formula & space group & theory & d ln M/d ln V \\
\hline
Ag1 Os4 Zr5 & P4/mmm, No. 123 & ML-r2SCAN & 3.10 \\
Ge2 Mn1 Rh4 Zn1 & P4/mmm, No. 123 & ML-r2SCAN & 0.34 \\
Co1 H16 Mg7 & Fm$\bar{3}$m, No. 225 & ML-r2SCAN & 0.44 \\
Al1 Fe1 Ge1 & Cm, No. 8 & ML-r2SCAN & 2.19 \\